These calculated values have been blurred a little, so none is exact.

Approximate r2SCAN (VASP, unrelaxed, k points: 4) predicts the change in electron barrier height (ΔΦB,n) for As for Ge in plane 3 (site 2, with 3 Ge and 1 Si as neighbours) at a contact of amorphous Ni0.50(Si,Ge)0.50 on Si0.5Ge0.5, sample 3 to be about -0.4 eV.
Approximate r2SCAN | the GaP/Si(001) interface containing H interstitials (1.69×10¹⁴ per cm²) | interstitial energy in the GaP interior with respect to the main interface site | about 0.44 eV
Using approximate HSE06, we find that the binding energy of the complex for neutral pair from neutral constituents (positive means attraction) for the vacancy-Zn pair (V_{Cu}–Zn_{Cu}) in Cu2O (cuprous oxide) (Pn-3m) (remark: the host may rearrange around v_Cu(0)) is 2.42 eV.
For diffusion of Ir-site vanadium via Ir vacancies in Ir (iridium) (Fm-3m, fcc), the binding energy of the solute-vacancy pair (positive when bound) expected from approximate r2SCAN is about -0.21 eV.
System: 1L-MgPSe3/1L-MoSi2N4 (remark: this method failed a lab check: barrier for holes); functional: approximate r2SCAN+rVV10 with HSE06 band edges; barrier height for holes going from MoSi2N4 to MgPSe3: about 0.45 eV.
The approximate HSE06 data give the binding energy of the complex for neutral pair from neutral constituents (positive means attraction) for the H-Si pair (H_{i}–Si_{Zn}) in B4 zinc oxide as -0.06 eV.
For orthorhombic CaMnO3(100) deposited on monoclinic InTaO4(110), the approximate r2SCAN+rVV10 with HSE06 band edges barrier height for holes going from CaMnO3 to InTaO4 is 0.40 eV.
